film of Ag(111) on Si-terminated W5Si3(110)
functional: ML-r2SCAN+rVV10
remark: this method failed a lab check
work of separation: 2.04 J m-2

film of Ir(001) on HfC(110)
functional: ML-r2SCAN+rVV10
remark: this method failed a lab check
work of separation: 5.45 J m-2

film of Ba(110) on OsB2(210)
functional: ML-r2SCAN+rVV10
remark: this method failed a lab check
work of separation: 2.46 J m-2

film of Al(001) on B-terminated Mo2B(001)
functional: ML-r2SCAN+rVV10
remark: this method failed a lab check
work of separation: 3.25 J m-2

film of Cr(110) on TiSi-terminated Ti5Si3(0001)
functional: ML-r2SCAN+rVV10
remark: this method failed a lab check
work of separation: 3.74 J m-2

film of CuAu(101) on layered boron nitride-type BN(0001)
functional: ML-r2SCAN+rVV10
remark: this method failed a lab check
work of separation: 0.45 J m-2

film of Cu(111) on Ti-terminated TiB2(0001)
functional: ML-r2SCAN+rVV10
remark: this method failed a lab check
work of separation: 4.41 J m-2

film of Rh(111) on MgO(110)
functional: ML-r2SCAN+rVV10
remark: this method failed a lab check
work of separation: 2.13 J m-2